In2Si2S7 [C2/m], neutral In vacancy, In-rich | ML-r²SCAN | defect formation energy 4.6 eV